Machine-learning estimates, not calculations

wurtzite GaN, nearest-neighbor pair of an extra, interstitial chlorine atom and zirconium replacing a gallium atom | ML-predicted HSE06 | binding energy with the Fermi level at the conduction band's bottom 1.03 eV
monoclinic HfO2, Sn_Hf substitutional defect paired with H at an interstitial site at nearest-neighbour distance | ML-predicted HSE06 | Fermi-level-dependent binding energy at the conduction band's bottom -0.14 eV
4H-SiC, Ti substituting for C and substitutional Bi on the C site on neighbouring sites | ML-HSE06 | Fermi-level-dependent binding energy at mid-gap 0.39 eV